| Compound | Theory | Remark | Estimated Tauc bandgap Eg [eV] |
|---|---|---|---|
| non-crystalline HfAlON (31.4 at.% Hf, 8.3 at.% Al, 30.1 at.% O and 30.1 at.% N) | ML-r²SCAN with HSE06's shift | a learned potential made the glass; this method failed a lab check | 3.4 |
| non-crystalline strontium hafnium titanium bismuth oxide (Sr0.65Hf0.24Ti0.09Bi0.02O1.34) | ML-r²SCAN with HSE06's shift | a learned potential made the glass; this method failed a lab check | 4.5 |
| non-crystalline Ga-Te-Ge (35 at.% Te and 18 at.% Ge, balance Ga) | ML-r²SCAN with HSE06's shift | a learned potential made the glass; this method failed a lab check | 0.8 |
| non-crystalline SiON (38.2 at.% Si, 32.8 at.% O and 29.1 at.% N) | ML-r²SCAN with HSE06's shift | a learned potential made the glass; this method failed a lab check | 5.1 |
| non-crystalline aluminum lutetium silicon oxide (Al0.67Lu0.25Si0.08O1.54) | ML-r²SCAN with HSE06's shift | a learned potential made the glass; this method failed a lab check | 5.7 |
| non-crystalline AlCaON (26.9 at.% Al, 22 at.% Ca, 28.6 at.% O and 22.5 at.% N) | ML-r²SCAN with HSE06's shift | a learned potential made the glass; this method failed a lab check | 3.7 |
| non-crystalline SiAlKON (29.7 at.% Si, 9.5 at.% Al, 3.9 at.% K, 19.3 at.% O and 37.5 at.% N) | ML-r²SCAN with HSE06's shift | a learned potential made the glass; this method failed a lab check | 4.8 |
| non-crystalline hafnium zirconium aluminum oxide (Hf0.46Zr0.28Al0.26O1.87) | ML-r²SCAN with HSE06's shift | a learned potential made the glass; this method failed a lab check | 5.4 |
| non-crystalline Se-Te-Sb-S (22 at.% Te, 20 at.% Sb and 15 at.% S, balance Se) | ML-r²SCAN with HSE06's shift | a learned potential made the glass; this method failed a lab check | 0.9 |
| non-crystalline Se-Ge-Te (16 at.% Ge and 14 at.% Te, balance Se) | ML-r²SCAN with HSE06's shift | a learned potential made the glass; this method failed a lab check | 1.3 |
| non-crystalline S-Se-As-Sb (21 at.% Se, 6 at.% As and 4 at.% Sb, balance S) | ML-r²SCAN with HSE06's shift | a learned potential made the glass; this method failed a lab check | 2.0 |
| amorphous Zr68Pb32 oxide | ML-r²SCAN with HSE06's shift | a learned potential made the glass; this method failed a lab check | 3.6 |